Predictions of a model fitted to DFT for known or invented materials (not simulated directly).

Calculations on the monoclinic As$_{6}$ZnTe$_{2}$ (001) surface (C2, No. 5) with ML-RPBE yield an energy of adsorption of COOH (GGA-RPBE) of 0.28 eV.

Calculations on the orthorhombic Pd$_{3}$Ge$_{2}$ (010) surface (Cmcm, No. 63) with an ML model of the study of adsorption in HSE06 (starting from r2SCAN's structures) yield a HSE06 ΔE$_{ads}$(H) of -0.08 eV.

With ML-r2SCAN, we obtain for the hexagonal Mn$_{3}$Ni (0001) surface (P6$_{3}$/mmc, No. 194) an adsorption energy of NH$_{3}$ calculated with the r²SCAN functional of -0.95 eV.

With ML-RPBE, we obtain for the monoclinic Ti$_{2}$Nb$_{8}$Mo (001) surface (C2/m, No. 12) a H adsorption energy (RPBE) of -0.85 eV.

With ML-r2SCAN, we obtain for the (110) surface of BaBi4O6Cl2 (I4/mmm) an E$_{ads}$(H) from r2SCAN of 0.13 eV.

Calculations on the rhombohedral Bi$_{2}$Sb$_{2}$Te$_{3}$Ca$_{3}$ (11$\bar{2}$0) surface (R3m, No. 160) with an ML model of the study of adsorption in HSE06 (starting from r2SCAN+rVV10's structures) yield a ΔE$_{ads}$(CO) at the HSE06 level of -0.40 eV.

Calculations on the hexagonal Hf$_{2}$Ni$_{3}$C$_{4}$ (0001) surface (P6$_{3}$/mmc, No. 194) with an ML model of the study of adsorption in HSE06+D4 (starting from r2SCAN's structures) yield a ΔE$_{ads}$(NH$_{3}$) at the HSE06-D4 level of -1.23 eV.

With ML-RPBE, we obtain for the triclinic Zn$_{13}$Te$_{2}$ (010) surface (P$\bar{1}$, No. 2) an energy of adsorption of HCOO (GGA-RPBE) of -0.85 eV.

With ML-r2SCAN, we obtain for the rhombohedral Ni$_{3}$Cu$_{2}$Ge$_{2}$ (01$\bar{1}$2) surface (R3m, No. 160) an E$_{ads}$(N) from r2SCAN of 0.62 eV.

Calculations on the tetragonal ScCo$_{2}$Zn (112) surface (I4/mmm, No. 139) with an ML model of the study of adsorption in HSE06 (starting from r2SCAN's structures) yield a ΔE$_{ads}$(CO) at the HSE06 level of -2.43 eV.

With ML-RPBE, we obtain for the (0001) surface of Hf2Co3Al (R-3m) a H adsorption energy (RPBE) of -0.61 eV.

With ML-r2SCAN, we obtain for the triclinic La$_{3}$SbO$_{7}$ (100) surface (P$\bar{1}$, No. 2) an adsorption energy of COOH calculated with the r²SCAN functional of -0.34 eV.

Calculations on the orthorhombic Co$_{4}$IrPt$_{4}$ (010) surface (Cmmm, No. 65) with ML-r2SCAN yield an E$_{ads}$(F) from r2SCAN of 0.16 eV.

With an ML model of the study of adsorption in HSE06+D4 (starting from r2SCAN's structures), we obtain for the (100) surface of Ca20Ag5Ir3Rh2 (Fd-3m) a ΔE$_{ads}$(COOH) at the HSE06-D4 level of -2.55 eV.

With ML-r2SCAN, we obtain for the rhombohedral La$_{2}$N$_{3}$Ga (0001) surface (R$\bar{3}$m, No. 166) an E$_{ads}$(H) from r2SCAN of -0.47 eV.

With ML-RPBE, we obtain for the tetragonal Y$_{2}$FeZn$_{5}$B$_{2}$ (311) surface (P4/mbm, No. 127) an O adsorption energy (RPBE) of -1.97 eV.